Approximate values: calculated results with some random noise added.

As for Cl replacing O next to Cl replacing O (ClO–ClO) in alpha-aluminum(III) oxide, the (0/2+) transition level below the conduction band with approximate HSE06 comes out at about 0.5 eV.
Question: For Ga on Zr's site next to a vacancy of O in monoclinic ZrO2 (P21/c), what is the (2-/-) double acceptor level below the conduction band in approximate HSE06? Answer: about 0.3 eV.
The entry for the N interstitial next to the C interstitial (N_i–C_i) in elemental silicon-I (remark: at or just beyond a band edge in HSE06) records the approximate HSE06 (0/+) donor level below the conduction band as about 1.27 eV.
As for C on O's site next to F on O's site in HfZrO4 (Pc, an ordered alloy), the (-/+) transition level below the conduction band with approximate HSE06 comes out at 3.0 eV.
Using approximate HSE06, we find that the (2-/-) double acceptor level below the conduction band for Hf replacing Y next to Hf replacing Y (HfY–HfY) in cubic yttrium sesquioxide (remark: at or just beyond a band edge in HSE06) is about 0.15 eV.
Approximate HSE06 puts the (-/0) acceptor level below the conduction band for Mg on Ga's site next to Zn on Ga's site in wurtzite GaN (P63mc) at about 3.1 eV.
Checked the approximate HSE06 (0/2+) transition level below the conduction band for Sn replacing Hf next to S replacing O (SnHf–SO) in m-hafnium(IV) oxide (remark: a level of S_O–Sn_Hf may be missing) and got about 3.86 eV.
Applied to the F interstitial next to Al replacing Ga (F_i–Al_Ga) in indium gallium zinc oxide (InGaZnO4) (P2/m, alloy in an ordered configuration) (remark: Al_Ga–F_i(+1) can rearrange into a lower defect; Al_Ga–F_i can rearrange into a lower defect), approximate HSE06 gives the (+/2+) double donor level below the conduction band as 2.78 eV.
